Estimates for ideal, clean interfaces

hexagonal WC (10-10)/hexagonal MoSe2 (0001) stack by ML-predicted r2SCAN+rVV10 (remark: this method failed a lab check: work of separation) => work per unit area to separate the interface into two free surfaces 0.5 J/m²
Na (110) on Ti-terminated Ti3SiC2 (0001) by ML-predicted r2SCAN+rVV10 (remark: this method has passed no lab check, and failed one on pairs that react) => reversible work per unit area to separate the interface into two free surfaces 1.3 J/m²
Pm-3m TmTl(100) on P63/mcm Ta5N6(0001) by ML-predicted r2SCAN+rVV10 => work per unit area to separate the interface into two free surfaces 2.9 J/m²
hexagonal Zr (10-10)/hexagonal Nb3S4 (10-10) stack by ML-predicted r2SCAN+rVV10 => work per unit area to separate the interface into two free surfaces 2.6 J/m²
FeB-type ZrGe (001)/tetragonal V5Si3 (100) stack by ML-predicted r2SCAN+rVV10 => work per unit area to separate the interface into two free surfaces 3.5 J/m²
P4/mmm K2PtCl4(001) on Fm-3m HoN(100) by ML-predicted r2SCAN+rVV10 => work per unit area to separate the interface into two free surfaces 0.3 J/m²
tetragonal W5Si3 (100)/hexagonal Ru (10-11) stack by ML-predicted r2SCAN+rVV10 => work per unit area to separate the interface into two free surfaces 3.8 J/m²
monoclinic TaSe3 (001)/tetragonal Ti3Ge (110) stack by ML-predicted r2SCAN+rVV10 => work per unit area to separate the interface into two free surfaces 2 J/m²
cubic Nb3Pt (110)/WC-type ZrTe (10-10) stack by ML-predicted r2SCAN+rVV10 => work per unit area to separate the interface into two free surfaces 2.1 J/m²
cubic BaNbO3 (100)/monoclinic MoO2 (010) stack by ML-predicted r2SCAN+rVV10 => work per unit area to separate the interface into two free surfaces 2 J/m²
γ′-Cu3Al (100)/hexagonal MgB2 (10-10) stack by ML-predicted r2SCAN+rVV10 => work per unit area to separate the interface into two free surfaces 3.1 J/m²
Pt (111) on CoSi (001) by ML-predicted r2SCAN+rVV10 (remark: this method has passed no lab check, and failed one on pairs that react) => reversible work per unit area to separate the interface into two free surfaces 3.8 J/m²
tetragonal Mo2B (101)/α2-Ti3Al (10-10) stack by ML-predicted r2SCAN+rVV10 => work per unit area to separate the interface into two free surfaces 4.8 J/m²
tetragonal CoPt (001)/cubic ZrMo2 (111) stack by ML-predicted r2SCAN+rVV10 => work per unit area to separate the interface into two free surfaces 5.3 J/m²
hexagonal TaB2 (0001)/trigonal CaMg2N2 (0001) stack by ML-predicted r2SCAN+rVV10 (remark: this method failed a lab check: work of separation) => work per unit area to separate the interface into two free surfaces 1.9 J/m²
I4/mmm HfH2(112) on R-3c Al2O3(01-12) by ML-predicted r2SCAN+rVV10 (remark: this method failed a lab check: work of separation) => work per unit area to separate the interface into two free surfaces 1.7 J/m²
Pm-3n Nb3Au(100) on Pnma Ir3Si4(100) by ML-predicted r2SCAN+rVV10 => work per unit area to separate the interface into two free surfaces 4 J/m²
trigonal SiTe2 (0001)/orthorhombic VB (010) stack by ML-predicted r2SCAN+rVV10 => work per unit area to separate the interface into two free surfaces 3.1 J/m²
P-3m1 MgO2H2(0001) on Fm-3m PrN(100) by ML-predicted r2SCAN+rVV10 => work per unit area to separate the interface into two free surfaces 0.7 J/m²
tetragonal TiAlN2 (001) [rock salt (100)]/cubic LaS (100) stack by ML-predicted r2SCAN+rVV10 => work per unit area to separate the interface into two free surfaces 1 J/m²
tetragonal HfH2 (112)/cubic V3Sb (100) stack by ML-predicted r2SCAN+rVV10 => work per unit area to separate the interface into two free surfaces 3.5 J/m²
trigonal Sb2Te (0001)/tetragonal WSi2 (001) stack by ML-predicted r2SCAN+rVV10 => work per unit area to separate the interface into two free surfaces 1 J/m²
orthorhombic SrNbO3 (010)/α-Pt2Si (112) stack by ML-predicted r2SCAN+rVV10 => work per unit area to separate the interface into two free surfaces 2.5 J/m²
fluorite-type PtIn2 (110)/orthorhombic Ba2ZnAs2 (010) stack by ML-predicted r2SCAN+rVV10 (remark: this method failed a lab check: work of separation) => work per unit area to separate the interface into two free surfaces 0.9 J/m²